## Hf (space group P63/mmc), dilute Pd impurity
ML-r2SCAN meta-GGA results
heat of solution with respect to the pure elemental solute: -0.31 eV

## ZnBeS2 (space group I-42d), calculated at 300 K
ML-r2SCAN meta-GGA results
isotopically pure κph: 21.9 W m⁻¹ K⁻¹

## film of ScZn12 on 4H-SiC(0001)
ML-r2SCAN with HSE06 band edges results
remark: this method failed a lab check
Schottky barrier to the conduction band: 1.46 eV

## R-3 ScCl3(0001) on I4/mmm Ca4Sb2O(001)
ML-r2SCAN+rVV10 with HSE06 band edges results
hole barrier from the film into the substrate: -4.62 eV

## TaW3C4(210) surface (space group Pm)
ML-RPBE results
energy of adsorption of COOH (GGA-RPBE): -1.28 eV

## CuIrO4(010) surface (space group Cmmm)
an ML model of the study of adsorption in HSE06 (starting from r2SCAN's structures) results
HSE06 adsorption energy of N: 2.39 eV

## film of VH2 on SiGe(001)
ML-r2SCAN with HSE06 band edges results
remark: this method failed a lab check
Schottky barrier to the conduction band: 0.62 eV

## amorphous Ta44Si33Hf23 oxide
ML-r2SCAN+rVV10 results
remark: a learned potential made the glass
Young's modulus (Y): 84 GPa

## LiPd3Au2 (space group Cmmm), neutral Pd vacancy, Pd-rich
ML-r2SCAN meta-GGA results
ΔEf: 0.93 eV

## PdSn on Ge(111)
ML-r2SCAN with HSE06 band edges results
remark: this method failed a lab check
Schottky barrier to the conduction band: 0.66 eV

## BaCO3 (space group Pnma), substitutional aluminum impurity at the barium site (Al_Ba)
ML-r2SCAN with HSE06 band edges results
remark: further charges may be stable
acceptor level (-1/0) above Ev: 4.64 eV

## amorphous Zn34Sc31W22In13 oxide
ML-r2SCAN meta-GGA results
remark: a learned potential made the glass
static dielectric constant: 16.6